At the ML-r²SCAN+rVV10 level, Hf$_{0.7}$As$_{0.3}$ metallic glass (remark: a learned potential made the glass) shows an energy of formation of -0.6 eV atom⁻¹.

At the ML-r²SCAN+rVV10 level, a-Si$_{0.57}$Y$_{0.32}$Zr$_{0.11}$O$_{1.84}$ (remark: a learned potential made the glass) shows an energy of formation of -3.3 eV atom⁻¹.

According to ML-r²SCAN+rVV10, a-C–H (41 at.% C and 59 at.% H, 1.626 g/cc) (remark: a learned potential made the glass) has an energy of formation of -0.1 eV atom⁻¹.

At the ML-r²SCAN+rVV10 level, a-La$_{0.75}$Ta$_{0.25}$O$_{1.75}$ (remark: a learned potential made the glass) shows an energy of formation of -3.6 eV atom⁻¹.